{"formula": "ScCo3", "sg": "No. 166", "xc": "ML-r²SCAN", "intrinsic resistivity at 300 K [micro-ohm cm]": 51}